Output of a DFT surrogate for materials that may not exist (not simulated directly).

## Ca₂PbSe₃ in Immm, No. 71
ML-r²SCAN+rVV10 results
m_e*: 0.28 m_0